- β-NaFeO2-type MgSnN₂, neutral vacancy on the Mg sublattice, Mg-rich regime: ML-r²SCAN+rVV10 change in net magnetisation 2.00 μ_B
- lanthanum copper telluride La₅Cu₂Te (space group #140), neutral vacancy on the Te sublattice, Te-rich regime: ML-r2SCAN change in net magnetisation 0.00 μ_B
- yttrium cobalt silicide YCo₆Si₄ (space group #162), neutral vacancy on the Co sublattice, Co-rich regime: ML-r2SCAN change in net magnetisation 0.13 μ_B
- Ti-Al compound Ti₂Al₃ (space group #63), neutral vacancy on the Ti sublattice, Ti-rich regime: ML-r2SCAN change in net magnetisation 0.00 μ_B
- La-Cu-Sn compound La₃Cu₄Sn₂ (space group #189), neutral vacancy on the Sn sublattice, Sn-rich regime: ML-r2SCAN change in net magnetisation -0.01 μ_B
- Sr-Sc-Al compound SrScAl₄ (space group #216), neutral vacancy on the Sc sublattice, Sc-rich regime: ML-r2SCAN change in net magnetisation -0.02 μ_B
- Mn-Al compound MnAl (space group #63), neutral vacancy on the Al sublattice, Al-rich regime: ML-r2SCAN change in net magnetisation 0.28 μ_B
- manganese cobalt silicide MnCoSi (space group #62), neutral vacancy on the Si sublattice, Si-rich regime: ML-r2SCAN change in net magnetisation 2.05 μ_B
- La-Ni compound LaNi₃ (space group #166), neutral vacancy on the Ni sublattice, Ni-rich regime: ML-r2SCAN change in net magnetisation -0.06 μ_B
- zirconium tin telluride Zr₆Sn₃Te₁₁ (space group #225), neutral vacancy on the Te sublattice, Te-rich regime: ML-r²SCAN+rVV10 change in net magnetisation 0.00 μ_B
- MnSe2 (space group P-3m1), neutral Se vacancy, Se-rich: ML-r²SCAN+rVV10 change in net magnetisation 1.62 μ_B
- barium tin telluride BaSn₂Te₃ (space group #146), neutral vacancy on the Te sublattice, Te-rich regime: ML-r²SCAN+rVV10 change in net magnetisation 0.00 μ_B
- LaYSe3 (space group Pnma), neutral Se vacancy, Se-rich: ML-r2SCAN change in net magnetisation 0.01 μ_B
- Sr₃B₂P₄ (space group #58), neutral vacancy on the Sr sublattice, Sr-rich regime: ML-r²SCAN+rVV10 change in net magnetisation 0.02 μ_B
- calcium germanide Ca₂Ge₃ (space group #63), neutral vacancy on the Ca sublattice, Ca-rich regime: ML-r2SCAN change in net magnetisation 0.00 μ_B
- rhodium silicide RhSi₂ (space group #225), neutral vacancy on the Si sublattice, Si-rich regime: ML-r2SCAN change in net magnetisation 0.00 μ_B